Estimates, from a fitted model

# ML-estimated transverse speed of sound [km/s]; ML-estimated thermal conductivity [W/m·K]
Mg2Sc2PC4N10 | 3.96 5.9
OF2 | 1.38 2.06
Sc$_2$Ga | 3.22 7.9
yttrium cyanamide (Y$_2$(CN$_2$)$_3$) | 3.41 6.7
La$_{0.75}$Pd$_{0.25}$ | 1.37 2.09
LiTmTi$_4$Si$_2$Ge$_3$ | 3.62 9.1
Fe0.9Ni0.1 | 2.96 54
Be$_2$Si$_{0.25}$Ti$_{0.75}$O$_4$ | 5.5 5.6
Mg2Si0.49Sn0.5Te0.009Pt0.001 | 3.66 3.73
Mn5Si0.47P0.53B2 | 4.15 9.2
Sr$_2$Ge$_2$P$_2$S$_2$O$_9$ | 3.14 2.16
Li$_{11}$N$_2$Cl$_5$ | 3.64 2.29
Si$_3$Sn$_3$SeF$_{24}$ | 1.99 1.57
Cu$_2$Ga$_{0.02}$Ge$_{0.98}$Se$_3$ | 2.06 1.65
Rb$_3$IrBr$_6$ | 1.20 0.55
palladium monocarbide (PdC) | 2.65 26.4
Ba$_{0.92}$Ni$_4$Sn$_{5.39}$Sb$_{6.61}$ | 2.44 16.7
MnO$_6$Si$_2$ | 4.34 8.7
Ta0.02Mg0.98 | 3.13 85
LiN$_6$ | 2.55 3.00
LiCs2I3 | 1.27 0.55
DyZn$_3$Br$_9$ | 1.35 0.65
ZrSbOs | 2.51 9.9
Mg$_{0.6}$B$_{0.4}$ | 4.89 71
Rh$_{0.4}$Pt$_{0.6}$ | 2.45 85